Machine-learning estimates, not calculations

P63/mmc RhTe(10-10) on P42/mnm TaO2(101) by surrogate r²SCAN+rVV10 => work of separation 0.72 J m⁻²
CuAu(101) on Nb2C(0001) (anti-CdI2 structure) by surrogate r²SCAN+rVV10 (remark: this method has passed no lab check, and failed one on pairs that react) => work of separation 3.97 J m⁻²
orthorhombic NiB(110) grown on monoclinic Ni3Sn4(20-1) by surrogate r²SCAN+rVV10 => work of separation 2.58 J m⁻²
NiAl(110) coating on BaWO4(101) (scheelite type) by surrogate r²SCAN+rVV10 (remark: this method failed a lab check: a work of adhesion's change between two substrates) => work of separation 0.47 J m⁻²
cubic Nb3Sn(110) grown on orthorhombic NdGaO3(100) by surrogate r²SCAN+rVV10 (remark: this method failed a lab check: work of separation) => work of separation 2.86 J m⁻²
cubic ZnFe2O4(111) grown on monoclinic MnPS3(001) by surrogate r²SCAN+rVV10 => work of separation 0.42 J m⁻²
rhombohedral GeTe(11-20) grown on cubic KF(100) by surrogate r²SCAN+rVV10 => work of separation 0.21 J m⁻²
cubic Rh(111) grown on hexagonal Zr2InN(0001) by surrogate r²SCAN+rVV10 => work of separation 5.91 J m⁻²
hexagonal VB2(10-11) grown on cubic NdMg2(111) by surrogate r²SCAN+rVV10 => work of separation 2.78 J m⁻²
hexagonal Ti2AlC(0001) grown on trigonal CaZn2As2(0001) by surrogate r²SCAN+rVV10 (remark: this method failed a lab check: work of separation) => work of separation 2.85 J m⁻²
tetragonal Ni3P(101) grown on tetragonal Ta2Si(112) by surrogate r²SCAN+rVV10 => work of separation 4.2 J m⁻²
cubic VTc(100) grown on cubic TmTl(100) by surrogate r²SCAN+rVV10 => work of separation 3.41 J m⁻²
hexagonal AuSn(10-11) grown on monoclinic BiSe2(10-1) by surrogate r²SCAN+rVV10 (remark: this method failed a lab check: work of separation) => work of separation 1 J m⁻²
Na(110) on Nb-ended Nb2AlC(0001) (211 MAX structure) by surrogate r²SCAN+rVV10 (remark: this method has passed no lab check, and failed one on pairs that react) => work of separation 1.46 J m⁻²
tetragonal Ba2ZnN2(001) grown on tetragonal AlInAs2(001) [zincblende (100)] by surrogate r²SCAN+rVV10 => work of separation 1.35 J m⁻²
tetragonal CaWO4(101) grown on orthorhombic MgB7(001) by surrogate r²SCAN+rVV10 => work of separation 1.13 J m⁻²
P63/m AcCl3(10-10) on Fm-3m MgS(100) by surrogate r²SCAN+rVV10 => work of separation 0.28 J m⁻²
orthorhombic Ag3PSe4(010) grown on rhombohedral RbHoS2(0001) by surrogate r²SCAN+rVV10 => work of separation 0.31 J m⁻²
Cu3Au(111) coating on AlN(10−10) (wurtzite type) by surrogate r²SCAN+rVV10 (remark: this method failed its lab check) => work of separation 2 J m⁻²
cubic Co2FeAl(110) grown on tetragonal V8N(110) by surrogate r²SCAN+rVV10 => work of separation 4.5 J m⁻²
hexagonal Hf5Ge3(10-10) grown on cubic KH(100) by surrogate r²SCAN+rVV10 (remark: this method failed a lab check: work of separation) => work of separation 1.1 J m⁻²
cubic Pt(110) grown on tetragonal Cu2ZnSnSe4(100) by surrogate r²SCAN+rVV10 (remark: this method failed a lab check: work of separation) => work of separation 2.46 J m⁻²
Fd-3m LiGa(110) on Pm-3n V3Si(100) by surrogate r²SCAN+rVV10 => work of separation 2.55 J m⁻²
R3m NiS(10-11) on P41212 SiO2(101) by surrogate r²SCAN+rVV10 (remark: this method failed a lab check: work of separation) => work of separation 1.79 J m⁻²